Estimated by a model fitted to DFT

Formula; Theory; Remark; W_sep [J m⁻²]
Pnma Co2Si(100) on I4/mmm Ba2ZrS4(001); ML-predicted r²SCAN+rVV10; this method failed a lab check: work of separation; 1.93
Co(0001) on PbF2(111) (fluorite structure); ML-predicted r²SCAN+rVV10; this method failed a lab check: a work of adhesion's change between two substrates; 0.79
Ge(110) with a FeAs₂(001) overlayer; ML-predicted r²SCAN+rVV10; -; 1.87
WC(11-20) with a MoN(10-11) overlayer; ML-predicted r²SCAN+rVV10; -; 4.64
rutile-structured GeO₂(100)–Ta(110) interface; ML-predicted r²SCAN+rVV10; this method failed a lab check: a work of adhesion's change between two substrates; 4.26
Pmn21 TaIrTe4(001) on P-3m1 Ag2BaS2(0001); ML-predicted r²SCAN+rVV10; this method failed a lab check: work of separation; 0.54
ThNi₂(10-10) with a CoPt(100) overlayer; ML-predicted r²SCAN+rVV10; -; 4.69
rhombohedral Ga₂O₃(0001) with a cubic CdSe(110) overlayer; ML-predicted r²SCAN+rVV10; -; 0.71